These calculated values have been blurred a little, so none is exact.

For a system consisting of Si₀.₅Ge₀.₅ on Ge(001) with a substitutional Be impurity (Ge or Si site) at the interface (1.55×10¹⁴ per cm²) (remark: the alloy is an ordered stand-in), the approximate r2SCAN energy with respect to the main interfacial site when replacing Ge in the first atomic layer of germanium is about 0.2 eV.
What does approximate HSE06 give for the impurity energy on the As sublattice in the first atomic plane of In₀.₅Al₀.₅As, referenced to the principal interfacial site of N_As or N_P at the In₀.₅Al₀.₅As/InP(001) interface (1.43×10¹⁴ per cm²)? about 0.01 eV.
In this work, the energy of an interstitial in bulk GaN relative to the main interface site for Cl_i at the Al₀.₂₅Ga₀.₇₅N/GaN(0001) heterointerface (2.85×10¹⁴ per cm²) (remark: a nearly equal site gives another shift) at the approximate r2SCAN level is 0.07 eV.
For reference, the approximate HSE06 energy at the Si site in the second atomic layer of Si₀.₇₅Ge₀.₂₅ relative to the main interface site for beryllium substituted for germanium or silicon at the interface of Si₀.₇₅Ge₀.₂₅ grown on Si(001) (1.69×10¹⁴ per cm²) (remark: the alloy is an ordered stand-in) is about -0.02 eV.
For the impurity energy on the Ge sublattice in the first atomic plane of Si₀.₅Ge₀.₅, referenced to the principal interfacial site of Si₀.₅Ge₀.₅ on Ge(001) with a substitutional P impurity (Ge or Si site) at the interface (1.55×10¹⁴ per cm²) (remark: the alloy is an ordered stand-in), approximate r2SCAN yields about 0.1 eV.
If you need the energy at the N site in bulk AlN relative to the main interface site for interfacial N-site C in the AlN/GaN(0001) heterostructure (2.85×10¹⁴ per cm²), approximate r2SCAN gives 1.20 eV.
If approximate r2SCAN is used for carbon substituted for germanium or silicon at the interface of Si₀.₅Ge₀.₅ grown on Si(110) (1.19×10¹⁴ per cm²) (remark: the alloy is an ordered stand-in), the resulting ΔE vs. main interface site (Si site, atomic layer 5 of Si) is 0.0 eV.
Based on approximate r2SCAN, the energy with respect to the main interfacial site when replacing Ge in the first atomic layer of germanium for Ga substituting for Ge or Si at the interface of Ge grown on Si₀.₂₅Ge₀.₇₅(001) (1.59×10¹⁴ per cm²) (remark: the alloy is an ordered stand-in) is estimated at about 0.02 eV.
As for Sb_As or Sb_P at the In₀.₅Ga₀.₅P/GaAs(001) interface (1.56×10¹⁴ per cm²), the E(As site, GaAs atomic layer 3) − E(main interface site) with approximate r2SCAN comes out at about 0.01 eV.
Question: For Sn in place of Ge or Si at the interface of Ge on Si(001) (1.69×10¹⁴ per cm²), what is the energy difference ΔE for Ge-site substitution in bulk-like Ge, measured from the main interface site in approximate HSE06? Answer: about 0.0 eV.
The approximate HSE06 energy at the As site in bulk In₀.₂₅Ga₀.₇₅As relative to the main interface site for interfacial As-site O in the In₀.₂₅Ga₀.₇₅As/GaAs(001) heterostructure (1.56×10¹⁴ per cm²) is -0.02 eV.
For antimony substituted for germanium or silicon at the interface of Si₀.₇₅Ge₀.₂₅ grown on Si(001) (1.69×10¹⁴ per cm²) (remark: the alloy is an ordered stand-in), approximate r2SCAN gives the energy at the Ge site in bulk Si₀.₇₅Ge₀.₂₅ relative to the main interface site as -0.05 eV.
With exchange and correlation described by approximate r2SCAN, the ΔE vs. main interface site (Si site, atomic layer 5 of Si) for arsenic substituted for germanium or silicon at the interface of Si₀.₇₅Ge₀.₂₅ grown on Si(110) (1.19×10¹⁴ per cm²) (remark: the alloy is an ordered stand-in) is about 0.1 eV.
We report the approximate HSE06 energy at the As site in bulk In₀.₅Ga₀.₅As relative to the main interface site for S_As or S_P at the In₀.₅Ga₀.₅As/InP(001) interface (1.43×10¹⁴ per cm²) as about 0.0 eV.
The entry for the Si-on-Si₀.₇₅Ge₀.₂₅(001) heterojunction with Bi incorporated on an interfacial Ge or Si lattice site (1.66×10¹⁴ per cm²) (remark: the alloy is an ordered stand-in) records the approximate r2SCAN E(Ge site, Si₀.₇₅Ge₀.₂₅ atomic layer 3) − E(main interface site) as 0.02 eV.
For Te in place of Ge or Si at the interface of Si0.5Ge0.5 on Si(110) (1.19×10¹⁴ per cm²) (remark: the alloy is an ordered stand-in), the approximate HSE06 impurity energy on the Ge sublattice in the first atomic plane of Si₀.₅Ge₀.₅, referenced to the principal interfacial site is about 0.05 eV.
This section concerns antimony substituted for germanium or silicon at the interface of Si₀.₅Ge₀.₅ grown on Si(110) (1.19×10¹⁴ per cm²) (remark: the alloy is an ordered stand-in), whose impurity energy on the Ge sublattice in the first atomic plane of Si₀.₅Ge₀.₅, referenced to the principal interfacial site in approximate r2SCAN is 0.0 eV.
Applied to P in place of Ge at the interface of GaAs on Ge(110) (1.46×10¹⁴ per cm²), approximate HSE06 gives the energy difference ΔE for Ge-site substitution in bulk-like Ge, measured from the main interface site as 0.2 eV.
